# Values estimated by a neural network for possibly hypothetical materials

Compound & Space group & Method & Remark & Result \\
\hline
tetragonal Th2BaAs2S2 & I-4 & ML-r²SCAN+rVV10 & - & compression modulus 76 GPa \\
Hf$_3$AlN(001) [Cmcm] deposited on germanium telluride (100) [Fm$\bar{3}$m] & - & ML-r²SCAN+rVV10 with HSE06 band edges & this method failed a lab check & n-type barrier height 0.29 eV \\
calcium iodide (0001) [P$\bar{3}$m1] on top of beryllium sulfide (100) [F$\bar{4}$3m], fit 2 & - & ML-r²SCAN+rVV10 with HSE06 band edges & - & valence band offset of CaI$_2$ with respect to BeS -0.82 eV \\
C4H12BKO12Sr & P1 & ML-r²SCAN+rVV10 & - & CBM effective mass 7.4 m_0 \\